Estimated by a model fitted to DFT

hexagonal ZrB2(10-11) on antiperovskite Na3OCl(100) was studied in ML-predicted r²SCAN+rVV10 (remark: this method failed a lab check: work of separation), where its work per unit area to separate the interface into two free surfaces equals 1.5 J/m².
AuCu3-type TmIn3(111) on fcc Al(111) was studied in ML-predicted r²SCAN+rVV10, where its work per unit area to separate the interface into two free surfaces equals 1.6 J/m².
Within ML-predicted r²SCAN+rVV10, monoclinic Ni3Sn4(100) on hexagonal Pt2Si3(0001) is found to have a work per unit area to separate the interface into two free surfaces of 2.78 J/m².
cubic TiW(111) [bcc (111)] on trigonal Pr2O2Se(01-11) was studied in ML-predicted r²SCAN+rVV10 (remark: this method failed a lab check: work of separation), where its work per unit area to separate the interface into two free surfaces equals 1.92 J/m².
Within ML-predicted r²SCAN+rVV10, δ-Ni2Si(001) on orthorhombic InI(010) (remark: this method failed a lab check: work of separation) is found to have a work per unit area to separate the interface into two free surfaces of 1.34 J/m².
Within ML-predicted r²SCAN+rVV10, fluorite-type PrH2(111) on rhombohedral RbLuO2(0001) (remark: this method failed a lab check: work of separation) is found to have a work per unit area to separate the interface into two free surfaces of 0.18 J/m².
Within ML-predicted r²SCAN+rVV10, rhombohedral Ti2O3(0001) on cementite-type Cr3C(010) is found to have a work per unit area to separate the interface into two free surfaces of 3.74 J/m².
Within ML-predicted r²SCAN+rVV10, Sc(0001) on In2O3(01−12) (corundum structure) (remark: this method failed a lab check: a work of adhesion's change between two substrates) is found to have a reversible work per unit area to separate the interface into two free surfaces of 5.57 J/m².
Within ML-predicted r²SCAN+rVV10, P63/mmc NiSb(10-11) on Cmcm Ta3N5(023) (remark: this method failed a lab check: work of separation) is found to have a work per unit area to separate the interface into two free surfaces of 1.72 J/m².
Pm-3m HfRu(111) on Pmmn Cu3Al(100) was studied in ML-predicted r²SCAN+rVV10, where its work per unit area to separate the interface into two free surfaces equals 3.79 J/m².
Within ML-predicted r²SCAN+rVV10, CuAu(101) on N-ended Ta2N(11−21) (ε-Fe2N structure) (remark: this method has passed no lab check, and failed one on pairs that react) is found to have a reversible work per unit area to separate the interface into two free surfaces of 1.98 J/m².
hexagonal AlN(11-20) on pyroxene-type BiGaO3(001) was studied in ML-predicted r²SCAN+rVV10, where its work per unit area to separate the interface into two free surfaces equals 2.63 J/m².